Predictions of a model fitted to DFT for possibly hypothetical materials (not first-principles results)

formula & symmetry & case & functional & migration barrier [eV] \\
\hline
Sc6IrO12 & R-3 & V_Sc migration, ion charge: 3, path: the easiest & ML-HSE06 on a learned potential's paths & 2.08 \\
Al2TeS4 & I4/m & aluminum hopping between interstitial positions, ion charge: 2, path: the easiest & ML-r²SCAN+rVV10 on a learned potential's paths & 0.92 \\
lanthanum dioxymonocyanamide & P-3m1 & V_La migration, ion charge: 3, path: the easiest & ML-r²SCAN on a learned potential's paths & 2.37 \\
La2HgO4 & Pnma & oxygen hopping between interstitial positions, ion charge: -2, path: the easiest & ML-r²SCAN on a learned potential's paths & 0.97 \\
ZnCd2Ga3As3O3 & Amm2 & cadmium hopping between interstitial positions, ion charge: 1, path: the easiest & ML-r²SCAN on a learned potential's paths & 0.34 \\
YMoO4 & C2/c & V_Y migration, ion charge: 3, path: the easiest & ML-r²SCAN+U on a learned potential's paths & 2.89 \\
Y2MoO6 & P2_1/c & yttrium hopping between interstitial positions, ion charge: 3, path: the easiest & ML-r²SCAN on a learned potential's paths & 1.33 \\
SrAgAl3 & Cmcm & V_Sr migration, path: the easiest & ML-r²SCAN on a learned potential's paths & 1.87 \\
beryllium sulfide & F-43m & V_Be migration, ion charge: 2, path: the easiest & ML-HSE06 on a learned potential's paths & 1.66 \\
Li2LaPuO2Se2 & P4mm & Pu migration by the vacancy mechanism, charge: 1, path: the easiest & ML-HSE06 on a learned potential's paths & 2.41 \\
Lu3TiN4 & Pm-3m & V_N migration, path: the easiest & ML-r²SCAN on a learned potential's paths & 3.29 \\
SrGe2O5 & Pbam & Sr migration by the interstitial mechanism, charge: 2, path: the easiest & ML-r²SCAN on a learned potential's paths & 1.04 \\
Ba5SrS6 & C2/m & V_Ba migration, ion charge: 2, path: the easiest & ML-r²SCAN on a learned potential's paths & 1.66 \\
Nb8HN3 & Amm2 & V_Nb migration, path: the easiest & ML-r²SCAN on a learned potential's paths & 2.11 \\
Ba2(BO3)Br & P-3m1 & V_Br migration, ion charge: 2, path: the easiest & ML-HSE06 on a learned potential's paths & 0.86 \\
C20H20N2O6 & P-1 & V_N migration, ion charge: 2, path: the easiest & ML-HSE06 on a learned potential's paths & 1.18 \\
Cs2YbMgAs2 & P-4m2 & magnesium hopping between interstitial positions, ion charge: 3, path: the easiest & ML-HSE06 on a learned potential's paths & 0.68 \\
Sr6NiCu & P-31c & V_Sr migration, path: the easiest & ML-r²SCAN on a learned potential's paths & 0.39 \\
AgCrZrS4 & Cm & V_S migration, ion charge: -2, path: the easiest & ML-HSE06 on a learned potential's paths & 0.97 \\
RbCuCdS2 & Cmme & rubidium hopping between interstitial positions, ion charge: 2, path: the easiest & ML-r²SCAN on a learned potential's paths & 0.27 \\
TeO3 & P21/c & O migration by the vacancy mechanism, charge: -2, path: the easiest & ML-r²SCAN on a learned potential's paths & 1.19 \\
LiZrTiSe4 & Imma & Li migration by the vacancy mechanism, path: the easiest & ML-r²SCAN on a learned potential's paths & 0.51 \\
calcium orthovanadate & Cmce & Vac_Ca migration, ion charge: 2, path: the easiest & ML-HSE06 on a learned potential's paths & 1.08 \\
GeAl4Te7 & P-3m1 & V_Te migration, ion charge: -2, path: the easiest & ML-r²SCAN+rVV10 on a learned potential's paths & 1.17 \\
CdBeSe2 & I-42d & V_Cd migration, ion charge: 2, path: the easiest & ML-HSE06 on a learned potential's paths & 0.80 \\
Ag2CdSnSe4 & R3m & silver hopping between interstitial positions, path: the easiest & ML-r²SCAN+rVV10 on a learned potential's paths & 0.13 \\
Ga4Te6Mo4W & P6222 & Ga migration by the interstitial mechanism, path: the easiest & ML-r²SCAN on a learned potential's paths & 0.51 \\
Mg3Ni4Al & P4/mmm & nickel hopping between interstitial positions, path: the easiest & ML-r²SCAN on a learned potential's paths & 0.15 \\
Fr2BaP2O6 & R-3m & barium hopping between interstitial positions, ion charge: 2, path: the easiest & ML-HSE06 on a learned potential's paths & 0.67 \\
SrNpVO6 & P312 & Vac_Np migration, ion charge: 2, path: the easiest & ML-HSE06 on a learned potential's paths & 2.22 \\
ThFeCH & P42/mmc & Th migration by the vacancy mechanism, path: the easiest & ML-r²SCAN on a learned potential's paths & 2.40 \\
BAlAs2 & R3m & V_Al migration, ion charge: 3, path: the easiest & ML-HSE06 on a learned potential's paths & 1.98 \\